Estimates, from a fitted model

Columns: ML-estimated thermal conductivity [W/(m K)]; ML-estimated average atomic volume [Å³/atom]; ML-estimated Debye θ [K]; ML-estimated formation enthalpy [eV/at.]
Y3V3Ge8Te26Bi4: 0.59 29.5 174 -0.46
BrLiO3RhSc: 2.88 13.91 339 -2.22
CoSbTe: 5.4 20.6 332 -0.26
In15DyNa4S26: 1.51 21.9 255 -0.93
Cd7Te3Se4: 3.02 30.2 170 -0.62
Sc2BaTe4: 1.13 31.8 206 -1.60
PFeSb: 9.5 16.24 500 -0.27
RbY(WO4)2: 2.81 13.50 315 -2.71
K2Ti4Bi5NbO19: 1.10 13.98 338 -2.34
Cd3MgNa4Sb4: 1.00 27.2 198 -0.42
ZnBe2Y2Te6: 1.30 27.4 214 -0.99
CBr: 2.70 21.3 168 0.10
Sc0.6Yb1.4Si2O7: 3.93 12.23 530 -3.51
YH2ClO2: 2.25 11.84 419 -2.33
GdCsTe2: 1.10 39.6 158 -1.60
LaCuOF2 (No. 63): 1.58 14.22 318 -3.10